Output of a DFT surrogate for real and hypothetical materials.

[ML-r2SCAN] tristrontium uranate (Sr3UO6) in R-3, rhombohedral: bulk modulus = 93 GPa
[ML-r2SCAN+U] RbMoReO7 in Cmc21: mean electron effective mass = 4.9 electron masses
[ML-r2SCAN+rVV10] C16H36Ag2N4O5 in C2, monoclinic: hole mass = 6.4 m_e
[ML-r2SCAN] amorphous gallium-germanium-tellurium (5 at.% Ga, 13 at.% Ge and 82 at.% Te) (remark: a learned potential made the glass): static dielectric constant = 30.0
[ML-r2SCAN] crystalline W3Hf on amorphous HfO2 with 4.5 O/nm² between them (remark: a learned potential made the glass): unrelaxed work of separation = 3.59 J/m²
[ML-HSE06 with spin–orbit coupling] Zn0.0625Cd0.9375Se0.9375Te0.0625/InAs0.5P0.5 on AlAs0.75Sb0.25(001) (remark: this method failed a lab check): hole barrier from the first layer into the second = -0.47 eV
[ML-HSE06 with spin–orbit coupling] interface of InxGa1−xAs (x = 0.9375) with In0.3125Al0.6875As0.5P0.5, coherently strained to (001)-oriented In0.5Al0.5As (remark: this method failed a lab check): hole barrier from the first layer into the second = 0.54 eV
[ML-r2SCAN+rVV10] Cs2AgYBr6 in I4/m, tetragonal: formation energy = -1.83 eV per atom
[ML-r2SCAN] amorphous Ni70Al19P11 (remark: a learned potential made the glass): density = 7.33 g/cm³
[ML-r2SCAN+rVV10] Ta2B(001) on a TiNiSn(110) substrate (remark: this method failed a lab check): work of separation = 4.32 J/m²
[ML-r2SCAN+rVV10] a-Nb-Hf-Y-O (cation ratio Nb:Hf:Y = 43:29:28) (remark: a learned potential made the glass): density = 6.16 g/cm³
[ML-r2SCAN+rVV10] bilayer La2GeI2 (group 166) (remark: this method failed a lab check): work of separation = 0.197 J/m²
[ML-r2SCAN] amorphous Si80Y16Ti4 oxynitride with 30% N (remark: a learned potential made the glass): formation energy = -2.43 eV/atom
[ML-r2SCAN+rVV10] a-Sn-Ge-Ga-Zr-O (cation ratio Sn:Ge:Ga:Zr = 63:19:12:6) (remark: a learned potential made the glass): Young's modulus = 117 GPa
[ML-r2SCAN] Sr2GaCuGe2Au4 in P3m1, trigonal (remark: without LO-TO splitting): highest zone-center phonon frequency = 205 cm⁻¹
[ML-HSE06] cesium trifluoride (CsF3) in R-3m, rhombohedral: electronic permittivity = 2.48